Surrogate-model predictions

RuB2(110) (Pmmn)/V2C(010) (Pbcn) was studied in ML-predicted r²SCAN+rVV10, where its work of separation equals 4.59 J/m2.
Within ML-predicted r²SCAN+rVV10, F-43m GaP(110) on P-3m1 CaI2(0001) is found to have a work of separation of 0.18 J/m2.
Within ML-predicted r²SCAN+rVV10, RuO2(110) (P42/mnm)/PaAs(100) (Fm-3m) is found to have a work of separation of 4.11 J/m2.
P63/mmc Ti2AlN(0001) on P63/mmc AgCoO2(0001) was studied in ML-predicted r²SCAN+rVV10 (remark: this method failed a lab check: work of separation), where its work of separation equals 3.11 J/m2.
SrZn2P2(0001) (P-3m1)/CaI2(0001) (P-3m1) was studied in ML-predicted r²SCAN+rVV10, where its work of separation equals 0.23 J/m2.
Within ML-predicted r²SCAN+rVV10, LiPd(10-10) (P-6m2)/PtSn(10-11) (P63/mmc) is found to have a work of separation of 2.66 J/m2.
Within ML-predicted r²SCAN+rVV10, PtSe2(0001) (P-3m1)/Ba3SnO(111) (Pm-3m) is found to have a work of separation of 1.44 J/m2.
NaCl(100) (Fm-3m)/LaOBr(001) (P4/nmm) was studied in ML-predicted r²SCAN+rVV10, where its work of separation equals 0.14 J/m2.
Ca(111) on Mo-ended Mo2B(001) (CuAl2 structure) was studied in ML-predicted r²SCAN+rVV10 (remark: this method has passed no lab check, and failed one on pairs that react), where its work of separation equals 2.26 J/m2.
Within ML-predicted r²SCAN+rVV10, Fm-3m NdS(100) on I4/mmm Hf3Te2(001) is found to have a work of separation of 0.54 J/m2.
LaMg3(100) (Fm-3m)/Ca2Si(001) (Pnma) was studied in ML-predicted r²SCAN+rVV10 (remark: this method failed a lab check: work of separation), where its work of separation equals 1.25 J/m2.
Within ML-predicted r²SCAN+rVV10, Ta(100) (Im-3m)/4H SiC(11-20) (remark: this method failed a lab check: work of separation) is found to have a work of separation of 3.69 J/m2.
Au(111) (Fm-3m)/Pd3Sn(111) (Pm-3m) was studied in ML-predicted r²SCAN+rVV10, where its work of separation equals 2.45 J/m2.
Within ML-predicted r²SCAN+rVV10, YSi2(001) (I41/amd)/SiC(100) (F-43m) (remark: this method failed a lab check: work of separation) is found to have a work of separation of 3.92 J/m2.
NiSb2(010) (Pnnm)/K2S(110) (Fm-3m) was studied in ML-predicted r²SCAN+rVV10 (remark: this method failed a lab check: work of separation), where its work of separation equals 0.77 J/m2.
Nb5Se4(110) (I4/m)/Ag2BaGeS4(001) (I-42m) was studied in ML-predicted r²SCAN+rVV10 (remark: this method failed a lab check: work of separation), where its work of separation equals 0.64 J/m2.
Pm-3m ErMg(110) on P63/mmc Ta3AlC2(0001) was studied in ML-predicted r²SCAN+rVV10, where its work of separation equals 3.38 J/m2.
Within ML-predicted r²SCAN+rVV10, WO3(001) (P4/nmm)/CaMgC2O6(10-14) (R-3) is found to have a work of separation of 0.32 J/m2.
Within ML-predicted r²SCAN+rVV10, Fe(110) (Im-3m)/ZnTe(110) (F-43m) (remark: this method failed a lab check: work of separation) is found to have a work of separation of 1.68 J/m2.
Within ML-predicted r²SCAN+rVV10, Hf3Si2(110) (P4/mbm)/TlF(100) (Pbcm) (remark: this method failed a lab check: work of separation) is found to have a work of separation of 1.38 J/m2.
Within ML-predicted r²SCAN+rVV10, P63/mmc Ti(0001) on I4/mcm Ta5Si3(101) is found to have a work of separation of 4.81 J/m2.
TaSi2(10-11) (P6422)/HoTl(111) (Pm-3m) was studied in ML-predicted r²SCAN+rVV10, where its work of separation equals 2.72 J/m2.
Within ML-predicted r²SCAN+rVV10, I4/mcm Pt3Ge(211) on P42/mnm SnO2(101) (remark: this method failed a lab check: work of separation) is found to have a work of separation of 1.62 J/m2.
Within ML-predicted r²SCAN+rVV10, Pbcn Mo2C(101) on P-3m1 CaMg2N2(0001) (remark: this method failed a lab check: work of separation) is found to have a work of separation of 2.4 J/m2.
Within ML-predicted r²SCAN+rVV10, Cmcm CaAg(010) on R-3m RbLuSe2(10-14) (remark: this method failed a lab check: work of separation) is found to have a work of separation of 0.86 J/m2.
ScB2(0001) (P6/mmm)/B13C2(0001) (R-3m) was studied in ML-predicted r²SCAN+rVV10, where its work of separation equals 4.61 J/m2.
YScO3(100) (Pnma)/LaFeO3(100) (Pnma) was studied in ML-predicted r²SCAN+rVV10, where its work of separation equals 3.06 J/m2.
Within ML-predicted r²SCAN+rVV10, P212121 BaSiO3(001) on I-42d CuBS2(101) is found to have a work of separation of 0.89 J/m2.
V3Sb(111) (Pm-3n)/ZrS(001) (P4/nmm) was studied in ML-predicted r²SCAN+rVV10, where its work of separation equals 2.26 J/m2.
Within ML-predicted r²SCAN+rVV10, ZrO2(110) (Fm-3m)/AlGaN2(100) (Pmc21) [wurtzite (11-20)] is found to have a work of separation of 2.1 J/m2.
Within ML-predicted r²SCAN+rVV10, Pm-3m TmAu(110) on P-6m2 InSe(0001) (remark: this method failed a lab check: work of separation) is found to have a work of separation of 1.13 J/m2.
PbSb2O6(10-11) (P-31m)/Cs2O(0001) (R-3m) was studied in ML-predicted r²SCAN+rVV10, where its work of separation equals 0.61 J/m2.